Within ML-DFT-r2SCAN, Y4ScVSi4 in P4/mbm is found to have a P-wave velocity VP of 6.3 km/s.
Within ML-r²SCAN+rVV10, YPd3S4 in #223 is found to have a P-wave velocity VP of 5.0 km/s.
Within ML-DFT-r2SCAN, Ce4ZrAlZn2 in #166 is found to have a P-wave velocity VP of 3.6 km/s.
Within ML-DFT-r2SCAN, Ba2Ni4PdAs3 in #115 is found to have a P-wave velocity VP of 4.2 km/s.